# Output of a DFT surrogate for possibly hypothetical materials

HoIn(BI₃)₂ (P1̄) / ML-HSE06 (remark: 4f levels left out) / predicted band gap: 2.74 eV
gallium(III) sulfide(010) (Imm2), from the bulk band edges / ML-HSE06 / ionization potential: 6.64 eV